Calculated results with some random noise added

Within approximate HSE, Ti_{i} diffusion in tin dioxide [P42/mnm, No. 136] (rutile, 3+ charge state, unpaired electrons: 1) (remark: At the lowest form or the saddle a carrier is only weakly bound, and spreads over much of the supercell) is found to have a migration barrier along [0 0 1] of 1.18 eV.
Pt migration by the interstitial mechanism in Al2O3 [R-3c] (corundum, charge 0) was studied in approximate r²SCAN (remark: r2SCAN's barrier changed by +0.32 eV from the smaller supercell to the larger, so it may not be converged in the cell's size), where its energy barrier for three-dimensional migration equals 1.38 eV.
O_{i} diffusion in silicon carbide [F-43m, No. 216] (3C, neutral charge state) was studied in approximate HSE (remark: r2SCAN's barrier changed by +0.33 eV from the smaller supercell to the larger, so it may not be converged in the cell's size), where its energy barrier for three-dimensional migration equals 3.09 eV.
Br migration by the interstitial mechanism in Si [Fd-3m] (diamond-cubic, charge +1) was studied in approximate r²SCAN (remark: The program warned of excitonic_instability at the lowest form or on the highest hop, so an electronic state may not be the lowest; At the highest saddle the closed shell isn't the lowest electronic state; If the spin changes on the way, to 2 unpaired electrons, the barrier in r2SCAN in the smaller cell could be as low as 1.60 eV), where its energy barrier for three-dimensional migration equals 1.95 eV.